# Learned estimates of DFT results for materials that may not exist (not first-principles results)

ML-r2SCAN+rVV10 with HSE06 band edges gives an arsenic vacancy in CdIn4As4Se in R3m (under the most favorable growth conditions for the defect) (remark: further charges may be stable) a formation energy with Fermi level in mid gap of 1.56 eV.
ML-r2SCAN with HSE06 band edges predicts that a fluorine vacancy in Zn5(BO3)3F in Pnma (under the most favorable growth conditions for the defect) (remark: further charges may be stable) has a formation energy with Fermi level in mid gap of 0.26 eV.
ML-r2SCAN with HSE06 band edges predicts that an iron atom occupying a magnesium lattice site in Mg3Al14O24 in Cm (under the most favorable growth conditions for the defect) (remark: further charges may be stable) has a formation energy with Fermi level in mid gap of 0.24 eV.
an ML model of the study of a defect (r2SCAN, against HSE06's band edges) gives a hydrogen interstitial in yttrium orthoaluminate in Pnma (remark: further charges may be stable) a defect's formation energy in mid-gap, under the growth that favours it of 2.42 eV.
ML-r2SCAN with HSE06 band edges gives a fluorine atom occupying an oxygen lattice site in cubic indium germanate (under the most favorable growth conditions for the defect) (remark: further charges may be stable) a formation energy with Fermi level in mid gap of -1.21 eV.
an ML model of the study of a defect (r2SCAN+rVV10, against HSE06's band edges) predicts that a nickel atom occupying a silver lattice site in CsAg3SeS in P3m1 (remark: further charges may be stable) has a defect's formation energy in mid-gap, under the growth that favours it of 0.99 eV.
ML-r2SCAN with HSE06 band edges gives a silicon atom occupying a phosphorus lattice site in MgP2 in Cmc21 (under the most favorable growth conditions for the defect) (remark: further charges may be stable) a formation energy with Fermi level in mid gap of 1.78 eV.
ML-r2SCAN with HSE06 band edges gives a barium vacancy in Ba2Sc2Te5 in Cmcm (under the most favorable growth conditions for the defect) (remark: further charges may be stable) a formation energy with Fermi level in mid gap of 0.30 eV.
an ML model of the study of a defect (r2SCAN, against HSE06's band edges) predicts that an arsenic atom occupying a sulfur lattice site in ordered GeSe0.8S0.2 in Cmc21 (remark: further charges may be stable) has a defect's formation energy in mid-gap, under the growth that favours it of 0.28 eV.
ML-r2SCAN with HSE06 band edges gives a fluorine atom occupying a tellurium lattice site in ordered ZnTe0.75Se0.25 in P-4m2 (under the most favorable growth conditions for the defect) (remark: further charges may be stable) a formation energy with Fermi level in mid gap of 1.60 eV.
ML-r2SCAN with HSE06 band edges predicts that a magnesium atom occupying a potassium lattice site in KErS2 in R-3m (under the most favorable growth conditions for the defect) (remark: further charges may be stable) has a formation energy with Fermi level in mid gap of -0.12 eV.
ML-r2SCAN+rVV10 with HSE06 band edges gives selenium on the strontium site in NaSrBiSe3 in P1 (under the most favorable growth conditions for the defect) (remark: further charges may be stable) a formation energy with Fermi level in mid gap of 1.32 eV.
ML-r2SCAN+rVV10 with HSE06 band edges predicts that a lithium atom occupying a magnesium lattice site in ordered MgBr0.5Cl1.5 in R-3m (under the most favorable growth conditions for the defect) (remark: further charges may be stable) has a formation energy with Fermi level in mid gap of 0.21 eV.
ML-r2SCAN with HSE06 band edges predicts that a nitrogen atom occupying an oxygen lattice site in Ca2ZrTiSi2O10 in P-1 (under the most favorable growth conditions for the defect) (remark: further charges may be stable) has a formation energy with Fermi level in mid gap of 2.16 eV.
ML-r2SCAN with HSE06 band edges gives an oxygen vacancy in Y2FeAlO6 in P21/c (under the most favorable growth conditions for the defect) (remark: further charges may be stable) a formation energy with Fermi level in mid gap of 1.17 eV.
ML-r2SCAN with HSE06 band edges predicts that silver on the strontium site in BaSrAg4Si2S8 in P222 (under the most favorable growth conditions for the defect) (remark: further charges may be stable) has a formation energy with Fermi level in mid gap of -0.56 eV.
ML-r2SCAN with HSE06 band edges predicts that a silver interstitial in germanium in P63/mmc (under the most favorable growth conditions for the defect) (remark: further charges may be stable) has a formation energy with Fermi level in mid gap of 2.34 eV.
ML-r2SCAN with HSE06 band edges gives O vacancy in ThB2O5 in P3121 (in the growth that favours it most) (remark: further charges may be stable) a formation energy with Fermi level in mid gap of 1.06 eV.
an ML model of the study of a defect (r2SCAN, against HSE06's band edges) predicts that a gallium vacancy in Ga7YP8 in F-43m (remark: further charges may be stable) has a defect's formation energy in mid-gap, under the growth that favours it of 2.46 eV.
ML-r2SCAN with HSE06 band edges predicts that Li on Be's site in BeTe in P63mc (in the growth that favours it most) (remark: further charges may be stable) has a formation energy with Fermi level in mid gap of -0.25 eV.
ML-r2SCAN with HSE06 band edges gives a lanthanum atom occupying a zinc lattice site in zinc orthostannate in Cmmm (under the most favorable growth conditions for the defect) (remark: further charges may be stable) a formation energy with Fermi level in mid gap of 0.49 eV.
ML-r2SCAN with HSE06 band edges gives a carbon atom occupying an oxygen lattice site in barium hydroxybromide in Pnma (under the most favorable growth conditions for the defect) (remark: further charges may be stable) a formation energy with Fermi level in mid gap of 4.71 eV.
ML-r2SCAN with HSE06 band edges predicts that an iron atom occupying a gallium lattice site in BiGaTeO6 in P312 (under the most favorable growth conditions for the defect) (remark: further charges may be stable) has a formation energy with Fermi level in mid gap of 0.00 eV.
ML-r2SCAN with HSE06 band edges predicts that Sr on Ag's site in Ag3Cu3P2S8 in P1 (in the growth that favours it most) (remark: further charges may be stable) has a formation energy with Fermi level in mid gap of 1.81 eV.
ML-r2SCAN+rVV10 with HSE06 band edges gives a cobalt atom occupying a gallium lattice site in ordered Ga0.25Al0.75Sb in P-43m (under the most favorable growth conditions for the defect) (remark: further charges may be stable) a formation energy with Fermi level in mid gap of 1.71 eV.
an ML model of the study of a defect (r2SCAN, against HSE06's band edges) predicts that a hydrogen interstitial in BaZnSe2 in I-42d (remark: further charges may be stable) has a defect's formation energy in mid-gap, under the growth that favours it of 1.64 eV.
ML-r2SCAN+rVV10 with HSE06 band edges predicts that a bismuth vacancy in Ba2MgBiSb in Cmc21 (under the most favorable growth conditions for the defect) (remark: further charges may be stable) has a formation energy with Fermi level in mid gap of 1.06 eV.
ML-r2SCAN with HSE06 band edges gives an antimony vacancy in ordered InSb0.25As0.75 in Pmn21 (under the most favorable growth conditions for the defect) (remark: further charges may be stable) a formation energy with Fermi level in mid gap of 1.81 eV.
ML-r2SCAN with HSE06 band edges gives barium on the silver site in Ba2LuAg5S6 in C2/m (under the most favorable growth conditions for the defect) (remark: further charges may be stable) a formation energy with Fermi level in mid gap of 1.92 eV.
ML-r2SCAN with HSE06 band edges predicts that a selenium vacancy in Mg3TeSe6 in P21/c (under the most favorable growth conditions for the defect) (remark: further charges may be stable) has a formation energy with Fermi level in mid gap of 0.98 eV.
ML-r2SCAN with HSE06 band edges gives Ca on Na's site in Na3(CO3)Cl in Ibca (in the growth that favours it most) (remark: further charges may be stable) a formation energy with Fermi level in mid gap of 0.39 eV.
ML-r2SCAN with HSE06 band edges predicts that silver on the mercury site in AgCuHgSiS4 in I-4 (under the most favorable growth conditions for the defect) (remark: further charges may be stable) has a formation energy with Fermi level in mid gap of 0.23 eV.